ML-r2SCAN meta-GGA gives monoclinic dicalcium silicate (Ca2SiO4) [No. 11] a mean phonon frequency of 409 1/cm.
ML-r²SCAN+rVV10 gives Pd(001) on LaInO3(001) (orthorhombic perovskite structure) (remark: this method failed a lab check) a Young's contact angle of 100 degrees.
ML-r2SCAN meta-GGA gives monoclinic lanthanum zirconate (La2Zr2O7) [No. 4] (300 K) a lattice part of the thermal conductivity along c of 1.4 W/m·K.
ML-HSE06 hybrid DFT gives CaBiS2Cl [C2/m] an estimated band gap with SOC of 2.4 eV.
ML-r2SCAN meta-GGA predicts that Na4HfTe4 [I-42m] has a cell volume per atom of 36 Å3/atom.
ML-r²SCAN+U predicts that triclinic LiMgMnSnF7 [No. 2] has a DFT+SOC formation energy of -3.0 eV/atom.
ML-r2SCAN meta-GGA predicts that triclinic Ca2GaTiSi2O9F [No. 1] (300 K) has a lattice component of thermal diffusivity of 1.2 mm²/s.
ML-r2SCAN meta-GGA gives trigonal NiAl2Sn6 [No. 162] an imaginary part of the interband dielectric function at 1 eV of 70.
ML-r²SCAN+rVV10 with HSE06 band edges predicts that LaMg3(111)/CaZn2P2(0001) (remark: this method failed a lab check) has a p-type SBH of 0.8 eV.
ML-r²SCAN with HSE06 band edges predicts that lithium at the strontium position (Li_Sr) in triclinic Sr5Ge3O11 [No. 2] (at the defect's most favorable μ limit) (remark: further charges may be stable) has an E_f(q = 0, EF = E_VBM) of 1.8 eV.
ML-r2SCAN meta-GGA predicts that cubic Ra2ZnMoO6 [No. 225] (300 K) has a frequency ω at which the normalized cumulative κL reaches 90% of 275 1/cm.
ML-r2SCAN meta-GGA gives Ca2MgAu3Ge4 [P-4m2] a spectral reflectance R(λ) at 450 nm of 45 %.
ML-r²SCAN+rVV10 predicts that monoclinic Ba2CaCl6 [No. 14] has a hole DOS effective mass of 8 m_e.
ML-r²SCAN+rVV10 predicts that Cs3Al2H9 [R-3c] has a maximum ωLO(Γ) of 1593 1/cm.
ML-r2SCAN meta-GGA predicts that monoclinic Zn3Al2S6 [No. 8] (300 K) has a Γ_4ph as a percentage of Γ_total for heat-carrying phonons of 8.
ML-r2SCAN meta-GGA predicts that orthorhombic VFe3Pt4 [No. 51] has a bulk resistivity times mean free path along the axis where the product is largest of 20 ×10⁻¹⁶ Ω m².